{"formula": "PtSeO", "sg": "P3m1, trigonal", "xc": "ML-HSE06 hybrid DFT", "refractive index": 3.5}
{"formula": "Pd3WO6", "sg": "Pa-3, cubic", "xc": "ML-HSE06 hybrid DFT", "refractive index": 2.8}
{"formula": "Mg2C", "sg": "Fm-3m, cubic", "xc": "ML-HSE06 hybrid DFT", "refractive index": 2.8}
{"formula": "PaH4C8O6", "sg": "P-1, triclinic", "xc": "ML-r2SCAN and r2SCAN+rVV10", "refractive index": 1.8}